Machine-learning estimates, not calculations

Compound; Functional; Remark; Work of separation W_sep [J/m^2]
NiAs-type RhTe(10-11)/CrB-type NiB(111) interface; ML-r2SCAN+rVV10; -; 2.46
tetragonal Mo3B2(110)/ε-Ni3N(10-11) interface; ML-r2SCAN+rVV10; -; 5.43
CsCl-type TiTc(110)/hexagonal AuSn(0001) interface; ML-r2SCAN+rVV10; -; 3.12
cubic CoGa(110)/hexagonal MoP(10-10) interface; ML-r2SCAN+rVV10; -; 2.68
face-centered cubic Al(100)/tetragonal AlInAs2(112) [zincblende (110)] interface; ML-r2SCAN+rVV10; this method failed a lab check: work of separation; 1.08
cubic TiRu(110)/orthorhombic PtSi(100) interface; ML-r2SCAN+rVV10; -; 4.09
hexagonal AuSn(0001)/cubic HgF2(111) interface; ML-r2SCAN+rVV10; this method failed a lab check: work of separation; 1.43
orthorhombic V3B4(001)/B2 NdZn(110) interface; ML-r2SCAN+rVV10; -; 3.32
hexagonal Ti(0001)/cubic GaSb(111)B interface; ML-r2SCAN+rVV10; this method failed a lab check: work of separation; 3.01
1T-PtTe2(0001)/hexagonal Ru(0001) interface; ML-r2SCAN+rVV10; -; 2.1
NbN(001) (rock salt structure) with a Sc(0001) overlayer; ML-r2SCAN+rVV10; this method has passed no lab check, and failed one on pairs that react; 3.19
CrSi2-type TaGe2(0001)/CuAu-type NbIr(101) interface; ML-r2SCAN+rVV10; -; 4.23
D019 Ti3Al(10-10)/monoclinic Ir4Si5(001) interface; ML-r2SCAN+rVV10; -; 4.18
Fm-3m PtSn2(111) on C2/m TiO(20-1); ML-r2SCAN+rVV10; -; 1.51
cubic LaPt2(110)/cubic SrTl(110) interface; ML-r2SCAN+rVV10; -; 2.09
P6222 NbGe2(10-10) on I41/a CaZnF4(101); ML-r2SCAN+rVV10; this method failed a lab check: work of separation; 1.45
orthorhombic CuSe2(010)/rhombohedral CaGa2As2(10-14) interface; ML-r2SCAN+rVV10; this method failed a lab check: work of separation; 0.72
bct In(101)/orthorhombic BiTaO4(010) interface; ML-r2SCAN+rVV10; this method failed a lab check: work of separation; 0.71
Fm-3m Co2MnSi(110) on Fm-3m Ni(100); ML-r2SCAN+rVV10; -; 4.39
P42/mnm MoO2(001) on P-62m Pd2Ge(10-10); ML-r2SCAN+rVV10; -; 1.7
orthorhombic perovskite SrNbO3(010)/cubic C(100) interface; ML-r2SCAN+rVV10; this method failed a lab check: work of separation; 4.01
hexagonal ScTe(10-13)/cubic CoAl(111) interface; ML-r2SCAN+rVV10; -; 3.47
Fm-3m VH2(111) on Pm-3m LaMg(110); ML-r2SCAN+rVV10; -; 1.96
cubic Yb(111)/hexagonal MoSe2(0001) interface; ML-r2SCAN+rVV10; this method failed a lab check: work of separation; 1.17
tetragonal KAlF4(001)/wurtzite CuI(11-20) interface; ML-r2SCAN+rVV10; -; 0.2
tetragonal Mo2N(100)/cubic LaS(100) interface; ML-r2SCAN+rVV10; -; 1.69
tetragonal WB(001)/hexagonal Ti(10-11) interface; ML-r2SCAN+rVV10; -; 5.15
Pb(111) on MoB2(10−14) (rhombohedral MoB2 structure); ML-r2SCAN+rVV10; this method has passed no lab check, and failed one on pairs that react; 1.74
hexagonal Ru(0001)/hexagonal Sr(10-11) interface; ML-r2SCAN+rVV10; -; 2.34
hexagonal Pt2Ge(10-11)/cubic Ag2O(110) interface; ML-r2SCAN+rVV10; this method failed a lab check: work of separation; 2.02
P21/m HfTe3(001) on P63/mmc Cd(0001); ML-r2SCAN+rVV10; -; 0.63
cubic TbHg(111)/hexagonal Ta2GaC(0001) interface; ML-r2SCAN+rVV10; -; 3.26